Approximate values: calculated results with some random noise added.

Result for substitutional Ge on the Al or Ga site at the Al0.5Ga0.5As/GaAs(001) heterointerface (incorporated dose: 1.56x10^14 at/cm2), approximate HSE06 level, interfacial segregation energy relative to bulk Al0.5Ga0.5As: 0.13 eV.
For the interfacial segregation energy relative to bulk In0.5Ga0.5As for interstitial F at the In0.5Ga0.5As/InP(001) interface (incorporated dose: 1.43x10^14 at/cm2), the approximate HSE06 value is -0.10 eV.
For a substitutional Ga impurity (Ge or Si site) at the Si0.75Ge0.25-on-Si(110) interface (incorporated dose: 1.19x10^14 at/cm2) (remark: the alloy is an ordered stand-in), we find the approximate r²SCAN segregation energy from bulk Si to be about -0.14 eV.
The table lists the approximate r²SCAN interfacial segregation energy relative to bulk Al0.5Ga0.5As for interfacial As-site Sb in the Al0.5Ga0.5As/GaAs(001) heterostructure (incorporated dose: 0.78x10^14 at/cm2) as -0.2 eV.
With the approximate HSE06 functional, the interfacial segregation energy relative to bulk GaAs for Ge in place of Al or Ga at the interface of Al0.5Ga0.5As on GaAs(001) (1.56×10¹⁴ per cm²) works out to 0.0 eV.
[approximate HSE06] The interfacial segregation energy relative to bulk GaAs for Fe in place of Al or Ga at the interface of AlAs on GaAs(001) (1.56×10¹⁴ per cm²) is about 0.04 eV.
For a substitutional Al impurity (Ge or Si site) at the Si0.75Ge0.25-on-Si(110) interface (incorporated dose: 0.6x10^14 at/cm2) (remark: the alloy is an ordered stand-in), the segregation energy from bulk Si expected from approximate r²SCAN is about -0.12 eV.
Within approximate r²SCAN, the segregation energy from bulk Ge for Cu as an interstitial at the interface of Ge on Si(001) (0.84×10¹⁴ per cm²) (remark: another sort of site lies lower) comes to -0.53 eV.
Approximate r²SCAN segregation energy from bulk Si for H as an interstitial at the interface of Ge on Si(111) (1.95×10¹⁴ per cm²): -0.05 eV.
Modelling substitutional Zn on the Al or Ga site at the Al0.25Ga0.75As/GaAs(001) heterointerface (incorporated dose: 1.56x10^14 at/cm2) with approximate r²SCAN, one finds that the interfacial segregation energy relative to bulk GaAs is about 0.02 eV.
The interfacial segregation energy relative to bulk InAs that approximate r²SCAN assigns to interstitial Cl at the InAs/GaSb(001) interface (incorporated dose: 1.33x10^14 at/cm2) is about -0.21 eV.
The entry for O in place of As at the interface of In0.25Ga0.75As on GaAs(001) (1.56×10¹⁴ per cm²) records the approximate r²SCAN interfacial segregation energy relative to bulk GaAs as about -0.26 eV.
The entry for an interstitial F atom at the GaAs-on-Ge(110) interface (incorporated dose: 1.46x10^14 at/cm2) records the approximate r²SCAN segregation energy from bulk Ge as -0.3 eV.
Next is an interstitial Na atom at the Si0.5Ge0.5-on-Ge(001) interface (incorporated dose: 0.78x10^14 at/cm2) (remark: the alloy is an ordered stand-in), where approximate r²SCAN puts the interfacial segregation energy relative to bulk Si0.5Ge0.5 at -0.04 eV.
Checked the approximate r²SCAN interfacial segregation energy relative to bulk In0.5Al0.5P for Si in place of Al, Ga or In at the interface of In0.5Al0.5P on In0.5Ga0.5P(001) (1.55×10¹⁴ per cm²) and got about -0.1 eV.
